These calculated values have been blurred a little, so none is exact.

Next is a Si/Ge0.3125Si0.6875 heterostructure on Si(001), where approximate HSE06+SOC puts the VBM of Si relative to Si0.6875Ge0.3125 at about -0.26 eV.
For reference, the approximate HSE06+SOC VBM of In0.875Ga0.125As0.5Sb0.5 relative to In0.0625Ga0.9375Sb for an In0.875Ga0.125As0.5Sb0.5/Ga0.9375In0.0625Sb heterostructure on Al0.9375Ga0.0625Sb(001) is -0.11 eV.
Method: approximate HSE06+SOC; property: VBM of In0.25Al0.75As0.3125Sb0.6875 relative to Al0.875Ga0.125Sb; structure: an In0.25Al0.75As0.3125Sb0.6875/Ga0.125Al0.875Sb heterostructure on InAs(001); value: about 0.0 eV.
Density functional theory with approximate HSE06+SOC puts the VBM of In0.125Ga0.875As0.5P0.5 relative to In0.1875Al0.8125As0.5625P0.4375 for an In0.125Ga0.875As0.5P0.5/In0.1875Al0.8125As0.5625P0.4375 heterostructure on GaAs(001) at about 0.6 eV.
The table lists the approximate HSE06+SOC VBM of In0.9375Al0.0625As relative to InAs0.8125P0.1875 for an Al0.0625In0.9375As/InP0.1875As0.8125 heterostructure on InAs0.8125P0.1875(110) as -0.03 eV.
The approximate HSE06+SOC value of the VBM of Si0.875Sn0.125 relative to Si0.5625Ge0.4375 for a Sn0.125Si0.875/Ge0.4375Si0.5625 heterostructure on Ge(001) is about -0.13 eV.
Approximate HSE06+SOC | a Ge0.4375Si0.5625/Ge0.0625Si0.9375 heterostructure on Si0.5625Ge0.4375(001) | VBM of Si0.5625Ge0.4375 relative to Si0.9375Ge0.0625 | 0.1 eV
Based on approximate dielectric-dependent hybrid+SOC, the VBM of KSbO3 relative to BiAlO3 for KSbO3/BiAlO3 on LSAT(001) is estimated at -0.9 eV.
